Compound, Space group, Case, Method, Remark, Result
TbMgGe2, Immm, (105) surface, ML-r²SCAN, -, work function 3.83 eV
amorphous SiO2/HfO2 gate stack with 50% Po–50% Gd oxide dipole layer, -, -, ML-r²SCAN, a learned potential made the glass; this method failed a lab check; the HfO2 is largely crystalline, ΔVT -0.761 V
Os(0001)–TiO2-ended cubic perovskite-structured SrTiO3(001) interface, -, -, ML-r²SCAN+rVV10 with HSE06 band edges, -, Schottky barrier Φn 0.44 eV
Mg2TeO, I-42d, -, ML-r²SCAN+rVV10, -, modulus of rigidity 20.4 GPa
C12H11F2NO4, P-1, -, ML-r²SCAN+rVV10, -, estimated bandgap 2.87 eV
La5Y2TaGa2Pd10, "P-3m1, No. 164", -, ML-r²SCAN, -, estimated bandgap 0.00 eV
MgAl4S7, "Pmn2_1, No. 31", -, ML-HSE, -, high-frequency dielectric constant ε∞ 4.00
LuGe(SCN)3·3H2O, "P-3, No. 147", -, ML-r²SCAN+rVV10 and HSE06, -, high-frequency dielectric constant ε∞ 3.18
La2MoSiO8, P21/c, Si on O's site, ML-DD-RSH-CAM, further charges may be stable, acceptor ionization energy (0/−) 4.57 eV
La7Os4C9, "C2/m, No. 12", -, ML-r²SCAN, -, modulus of rigidity 45.9 GPa
V2Pt3Au2, "Pnma, No. 62", -, ML-r²SCAN, -, enthalpy of formation -0.38 eV atom⁻¹
Ba8Ge8O21, C2, -, ML-HSE, -, estimated bandgap 3.61 eV
Ca2Au3, Immm, -, ML-r²SCAN, -, intraband plasma frequency 5.07 eV
AgPaO3, "R3c, No. 161", -, ML-r²SCAN, -, modulus of rigidity 31.7 GPa
1L MoSSe (Se side down) on a Cu3Au(111) electrode, -, -, ML-r²SCAN+rVV10, -, work of adhesion W_adh for rigid separation 0.75 J/m²
ZrPd4Zn2Si8, "I-4m2, No. 119", -, ML-r²SCAN, -, intrinsic resistivity at 300 K 37.5 μΩ·cm